These calculated values have been blurred a little, so none is exact

A nearest-neighbor Ga_In–Mo_In pair in bixbyite indium(III) oxide was studied in approximate HSE06, where its association energy for Ga_In^0 + Mo_In^2+ ⇌ (Ga_In–Mo_In)^2+ (positive means attraction) equals 0.33 eV.
A nearest-neighbor As_Si–Ge_Si pair in silicon-I was studied in approximate HSE06, where its association energy for E_F at midgap (positive means attraction) equals -0.19 eV.
Interstitial Pt diffusion in hexagonal zinc(II) oxide (#186) (wurtzite, neutral) was studied in approximate r2SCAN, where its (0 0 1) in-plane migration barrier equals 1.35 eV.
A nearest-neighbor F_N–Mn_Ga pair in alpha-gallium(III) nitride was studied in approximate HSE06, where its association energy for E_F at midgap (positive means attraction) equals 1.25 eV.
Within approximate r2SCAN, diffusion of O-site F via O vacancies in tetragonal germania (#136) (rutile, +3 charge state) (remark: The guest and the vacancy have formal charges of one sign, so they may repel, and be kept together only by the definition) is found to have a migration barrier height along [0 0 1] of 2.17 eV.
Within approximate r2SCAN, Al migration by the interstitial mechanism in Si3N4 (P63/m) (β-phase, charge +1) is found to have a migration barrier height along [0 0 1] of 0.95 eV.
Within approximate r2SCAN, interstitial S diffusion in cubic gallium(III) arsenide (#216) (zinc-blende, neutral) is found to have a migration barrier for 3D diffusion of 0.49 eV.
Within approximate HSE06, a nearest-neighbor Al_Si–Mg_Si pair in quartz (silicon dioxide) (#154) (remark: the host may rearrange around Al_Si–Mg_Si(+2); the host may rearrange around Al_Si–Mg_Si(+1)) is found to have an E(2+/+) - E_VBM of 0.46 eV.
Interstitial Ag diffusion in cubic zinc sulphide (#216) (zinc-blende, +1 charge state) was studied in approximate HSE06, where its migration barrier for 3D diffusion equals 0.35 eV.
Within approximate HSE06, As on B's site next to a vacancy of B in cubic BAs (F-43m) is found to have an association energy for As_B^+ + Vac_B^- ⇌ (As_B–Vac_B)^0 (positive means attraction) of 2.2 eV.
Within approximate HSE06, a nearest-neighbor Nb_Mo–H_i pair in molybdenite (molybdenum disulphide) (#194) is found to have an association energy for Nb_Mo^- + H_i^+ ⇌ (Nb_Mo–H_i)^0 (positive means attraction) of 1 eV.
Within approximate HSE06, a nearest-neighbor F_i–H_i pair in m-zirconium dioxide (remark: F_i–H_i can rearrange into a lower defect; F_i can rearrange into a lower defect) is found to have an association energy for F_i^- + H_i^+ ⇌ (F_i–H_i)^0 (positive means attraction) of 0.36 eV.
A nearest-neighbor F_O–N_O pair in zircon-type hafnium orthosilicate was studied in approximate HSE06 (remark: F_O–N_O(+5) may not be converged; the host may rearrange around F_O–N_O(+5)), where its association energy for F_O^+ + N_O^4+ ⇌ (F_O–N_O)^5+ (positive means attraction) equals -1.26 eV.
A nearest-neighbor F_O–F_O pair in monoclinic IGZO (#10) (an ordered alloy) was studied in approximate HSE06, where its association energy for F_O^+ + F_O^+ ⇌ (F_O–F_O)^2+ (positive means attraction) equals -0.11 eV.
F on O's site next to N on O's site in Si2N2O (Cmc21) was studied in approximate HSE06 (remark: F_O–N_O(-2) has rearranged away from the named sites), where its association energy for F_O^- + N_O^- ⇌ (F_O–N_O)^2- (positive means attraction) equals -0.34 eV.
Within approximate HSE06, Sc on Hf's site next to interstitial H in HfZrO4 (Pc) (an ordered alloy) is found to have an E_CBM - E(0/2−) of 1.22 eV.
Interstitial Ca diffusion in cubic carbon (#227) (diamond-cubic, +2 charge state, unpaired electrons: 2) was studied in approximate r2SCAN (remark: In r2SCAN a form with the displaced host atom further from the guest, or the host further rearranged, lies up to 0.6 eV below the lowest compact form; If the spin changes on the way, to 0 unpaired electrons, the barrier in r2SCAN could be as low as 2.29 eV, or lower if opposite spins part; If the spin changes on the way, to 0 unpaired electrons, the barrier in HSE06 could be as low as 2.50 eV, or lower if opposite spins part), where its migration barrier for 3D diffusion equals 2.65 eV.
Within approximate HSE06, Ga on Al's site next to Hf on Al's site in alpha-Al2O3 (R-3c) (remark: some electrons of Ga_Al–Hf_Al(-3) may be the host's own; some electrons of Ga_Al(-2) may be the host's own; some electrons of Hf_Al(-2) may be the host's own) is found to have an association energy for E_F at the CBM (positive means attraction) of 0.78 eV.
Interstitial Si diffusion in hexagonal tungsten disulphide (#194) (bulk 2H, +2 charge state) was studied in approximate r2SCAN (remark: r2SCAN's barrier changed by -0.11 eV from the smaller supercell to the larger, so it may not be converged in the cell's size), where its (0 0 1) in-plane migration barrier equals 1.23 eV.
Bi migration by the vacancy mechanism in Ge (Fd-3m) (diamond-cubic, on Ge's site, paired with a vacancy of Ge, charge -2, unpaired electrons: 1) was studied in approximate HSE06 (remark: At the lowest form or the saddle a carrier is only weakly bound, and spreads over much of the supercell; The program warned of excitonic_instability at the lowest form or on the highest hop, so an electronic state may not be the lowest), where its migration barrier for 3D diffusion equals 1.29 eV.
Diffusion of Zn-site Cu via Zn vacancies in cubic zinc(II) selenide (#216) (zinc-blende, -2 charge state, unpaired electrons: 1) was studied in approximate r2SCAN, where its migration barrier for 3D diffusion equals 1.3 eV.
F on O's site next to a vacancy of O in ZrSiO4 (I41/amd) was studied in approximate HSE06, where its association energy for E_F at midgap (positive means attraction) equals 0.41 eV.
Within approximate HSE06, a nearest-neighbor Mg_Ga–N_O pair in β-gallium(III) oxide is found to have an E(−/2−) - E_VBM of 3.35 eV.
Within approximate r2SCAN, interstitial Pd diffusion in hexagonal tungsten diselenide (#194) (bulk 2H, neutral) is found to have a (0 0 1) in-plane migration barrier of 0.45 eV.